According to ML-r²SCAN, a neutral La vacancy in La3Ni2Al7 (space group R-3m) (La-rich) has a defect formation enthalpy ΔH_f of 2.83 eV.